Estimates for ideal, clean interfaces

crystal & theory & remark & work of interfacial separation [J m-2] \\
\hline
YB$_4$(001) (P4/mbm) grown on ScN(100) (Fm$\bar{3}$m) & ML-estimated r2SCAN+rVV10 & this method failed a lab check: work of separation & 2.65 \\
Cu$_3$Al(001) (Pmmn) grown on Al(100) (Fm$\bar{3}$m) & ML-estimated r2SCAN+rVV10 & - & 2.68 \\
HfGe$_2$(001) (Cmcm) grown on Ti$_5$Si$_3$(10$\bar{1}$0) (P6$_3$/mcm) & ML-estimated r2SCAN+rVV10 & - & 3.68 \\
Cu(111) (Fm$\bar{3}$m) grown on Na(100) (Im$\bar{3}$m) & ML-estimated r2SCAN+rVV10 & - & 1.21 \\